{"formula": "La₁₂Y₁₂Cu₁₀Ir₅Se", "sg": "P4/mmm", "xc": "ML-r2SCAN", "predicted band gap [eV]": 0.00}